Calculated results with some random noise added

{"compound": "wurtzite GaN", "system": "nearest-neighbour configuration of interstitial Ga and one Al atom in place of a host Ga atom", "method": "approximate HSE06", "remark": "Al_Ga–Ga_i(+3) has rearranged away from the named sites", "pair binding energy for a Fermi level at mid-gap [eV]": 0.18}
{"compound": "θ-Al2O3", "space_group": "C2/m", "system": "N on the O sublattice in the first coordination shell of Mg substituting for Al", "method": "approximate HSE06", "binding energy evaluated at the conduction band's bottom [eV]": -1.02}
{"compound": "monoclinic HfO2", "system": "La_Hf-F_i pair", "method": "approximate HSE06", "remark": "the host may rearrange around La_Hf–F_i(0); the host may rearrange around F_i(0); F_i can rearrange into a lower defect", "binding energy (positive if they attract) (La_Hf(0) + F_i(0) → La_Hf–F_i(0)) [eV]": 1.91}
{"compound": "α-quartz SiO2", "system": "complex of germanium substituting for silicon and a Hf_Si substitution", "method": "approximate HSE06", "charge-neutral pair binding energy [eV]": 0}